# Output of a DFT surrogate for real and hypothetical materials

Compound; Symmetry; Method; Hole effective mass m_p* [m0]
Cs2LaUSe4; P2/m; ML-r2SCAN+rVV10; 2.7
BiCd2AlO6; P21/c; ML-r2SCAN+rVV10; 4
Cs3AuTe; P21/m; ML-r2SCAN+rVV10; 2.9
CsMg3NiP3; Cmc21; ML-r2SCAN; 1.5